At the ML-hybrid DFT (HSE06) level, the (121) surface plane of tetragonal Y₃Rb₃Ge₄Se₁₂ (space group I-4, #82) (from the bulk band edges) shows an ionization potential of 5.54 eV. According to ML-hybrid DFT (HSE06), the (100) surface plane of tetragonal Zr₂ON₂ (space group I4/mmm, #139) (from the bulk band edges) has an ionization potential of 5.29 eV. According to ML-hybrid DFT (HSE06), the (001) surface plane of monoclinic NbMgSr₃O₅F₃ (space group C2/m, #12) (from the bulk band edges) has an ionization potential of 5.70 eV. According to ML-hybrid DFT (HSE06), the (110) surface plane of tetragonal AgLiO (space group I4/mmm, #139) (from the bulk band edges) has an ionization potential of 5.18 eV. According to ML-hybrid DFT (HSE06), the (100) surface plane of monoclinic VSrCsO₄ (space group P2₁/m, #11) (from the bulk band edges) has an ionization potential of 5.91 eV. At the ML-hybrid DFT (HSE06) level, the (001) surface plane of orthorhombic Cu₃AlS₃ (space group P2₁2₁2₁, #19) (from the bulk band edges) shows an ionization potential of 5.86 eV. At the ML-DFT (r2SCAN) level, the (20-3) surface plane of Tutton salt Rb₂Cu(SO₄)₂·6H₂O (from the bulk band edges) shows an ionization potential of 5.66 eV. At the ML-DFT (r2SCAN) level, the (110) surface plane of pyrochlore holmium pyrogermanate (from the bulk band edges) (remark: 4f levels left out) shows an ionization potential of 6.35 eV. According to ML-hybrid DFT (HSE06), the (100) surface plane of cubic SnC₂N₄ (space group Pn-3m, #224) (from the bulk band edges) has an ionization potential of 7.70 eV. According to ML-DFT (r2SCAN), the (10-10) surface of Bi2O2(CN2) (space group P-3m1) (from the bulk band edges) has an ionization potential of 5.25 eV. According to ML-DFT (r2SCAN), the (100) surface plane of orthorhombic ZrCa₂S₄ (space group Pbam, #55) (from the bulk band edges) has an ionization potential of 5.76 eV. According to ML-DFT (r2SCAN), the (11-20) surface plane of trigonal AlGaP₂ (space group P3m1, #156) (from the bulk band edges) has an ionization potential of 5.64 eV.